Estimates, from a fitted model

# ML-estimated static relative permittivity; ML-estimated thermal conductivity k [W/(m K)]
LaTlTe2 19.6 0.93
DyO2 13.4 5.2
Ag6CoTi2Ba5O13 22.0 1.06
TaGdCeS6 21.9 1.15
GaVO4 10.5 3.86
KH7O4 6.0 1.64
CaTiV2O8 15.6 2.95
GaTa3Na16O17 9.9 2.05